Approximate values: calculated results with some random noise added.

Question: For Mg on Zr's site next to a vacancy of O in monoclinic ZrO2 (P21/c), what is the (−/2−) CTL above the VBM in approximate HSE06? Answer: 5.2 eV.
Note that the approximate r2SCAN+rVV10 with HSE06 band edges valence band step from the substrate to the film for the rhombohedral SrCN2(01-12)/cubic SrTiO3(110) interface is about 0.5 eV.
The approximate r2SCAN+rVV10 with HSE06 band edges number for the valence band step from the top layer to the bottom layer of monolayer PtO2 stacked on monolayer In2Se3-tet (remark: this method failed a lab check: barrier for holes) is about 3.02 eV.
Density functional theory with approximate HSE06 puts the E_b (neutral defects, positive = bound) for the Ca_Hf–H_i pair in monoclinic hafnia (remark: the host may rearrange around Ca_Hf(0)) at 4.64 eV.
For the La_Hf–Ta_Hf pair in monoclinic hafnia (remark: the host may rearrange around La_Hf–Ta_Hf(+2)), approximate PBE0 gives the (2+/+) CTL above the VBM as about 0.8 eV.
